Within ML-r²SCAN+rVV10, V<sub>2</sub>SO<sub>6</sub> in P2<sub>1</sub>2<sub>1</sub>2 is found to have a mass-specific isochoric heat capacity at 298 K of 0.65 kJ/(kg K). ReAcSrBaO<sub>6</sub> in P-1 was studied in ML-r²SCAN+U, where its log-log slope of magnetic moment versus volume equals 0.2.